Estimated by a model fitted to DFT

crystal, functional, remark, result
P6/mmm HfB2(10-11) on I-42m V3S(100), surrogate r2SCAN+rVV10, -, interface separation energy 3.8 J/m²
delafossite PtCoO2(0001) on an orthorhombic Ni2Si(001) substrate, surrogate r2SCAN+rVV10, -, interface separation energy 5.7 J/m²
trigonal MgCl2(0001) on a palmierite-type Ba3V2O8(0001) substrate, surrogate r2SCAN+rVV10, -, interface separation energy 0.2 J/m²
Cu(001) deposited on B-terminated MgB2(0001), surrogate r2SCAN+rVV10, "this method has passed no lab check, and failed one on pairs that react", work of interfacial separation per unit area 4.2 J/m²